Machine-learning estimates, not calculations

Within ML-r2SCAN+rVV10, Pm-3m SrTiO3(110) on P-4m2 InGaP2(112) [zincblende (110)] is found to have a work per unit area to separate the interface into two free surfaces of 1.2 J/m^2.

Within ML-r2SCAN+rVV10, MgAg(110) (Pm-3m) grown on SrMg2Sb2(0001) (P-3m1) (remark: this method failed a lab check: work of separation) is found to have a work per unit area to separate the interface into two free surfaces of 0.9 J/m^2.

CuAu(101)/CeO2(110) was studied in ML-r2SCAN+rVV10 (remark: this method failed a lab check: a work of adhesion's change between two substrates), where its reversible work per unit area to separate the interface into two free surfaces equals 1 J/m^2.

Within ML-r2SCAN+rVV10, PrMg(100) (Pm-3m) grown on NbRuSb(100) (F-43m) (remark: this method failed a lab check: work of separation) is found to have a work per unit area to separate the interface into two free surfaces of 2.6 J/m^2.

NaHoS2(10-11) (R-3m) grown on Si(110) (Fd-3m) was studied in ML-r2SCAN+rVV10, where its work per unit area to separate the interface into two free surfaces equals 1.1 J/m^2.

MoP(10-10) (P-6m2) grown on PrBr3(10-10) (P63/m) was studied in ML-r2SCAN+rVV10 (remark: this method failed a lab check: work of separation), where its work per unit area to separate the interface into two free surfaces equals 0.2 J/m^2.

I4/mcm Ta2B(101) on R-3c LaCuO3(01-12) was studied in ML-r2SCAN+rVV10, where its work per unit area to separate the interface into two free surfaces equals 6.8 J/m^2.

LaCd(111) (Pm-3m) grown on WN(10-10) (P-6m2) was studied in ML-r2SCAN+rVV10, where its work per unit area to separate the interface into two free surfaces equals 2.2 J/m^2.

LaH2(111) (Fm-3m) grown on LaSF(001) (P4/nmm) was studied in ML-r2SCAN+rVV10 (remark: this method failed a lab check: work of separation), where its work per unit area to separate the interface into two free surfaces equals 1.1 J/m^2.

Fm-3m Fe3Si(110) on Pnma FeB(210) was studied in ML-r2SCAN+rVV10, where its work per unit area to separate the interface into two free surfaces equals 4.2 J/m^2.

Within ML-r2SCAN+rVV10, P63/mmc Hf(0001) on R-3m RbHoO2(10-14) (remark: this method failed a lab check: work of separation) is found to have a work per unit area to separate the interface into two free surfaces of 1.6 J/m^2.

Within ML-r2SCAN+rVV10, Ni5Ge3(110) (C2) grown on Ag3AsS4(110) (Pmn21) (remark: this method failed a lab check: work of separation) is found to have a work per unit area to separate the interface into two free surfaces of 1.6 J/m^2.

Pd4S(100) (P-421c) grown on SmRh(111) (Pm-3m) was studied in ML-r2SCAN+rVV10, where its work per unit area to separate the interface into two free surfaces equals 3.6 J/m^2.

Within ML-r2SCAN+rVV10, ZrGe2(010) (Cmcm) grown on Sr2Ge(001) (Pnma) (remark: this method failed a lab check: work of separation) is found to have a work per unit area to separate the interface into two free surfaces of 1.6 J/m^2.

Within ML-r2SCAN+rVV10, Fm-3m Ir(111) on P63/mmc V2AlC(0001) is found to have a work per unit area to separate the interface into two free surfaces of 6.6 J/m^2.

Cr3C2(001) (Pnma) grown on PtSb(10-10) (P63/mmc) was studied in ML-r2SCAN+rVV10, where its work per unit area to separate the interface into two free surfaces equals 2.5 J/m^2.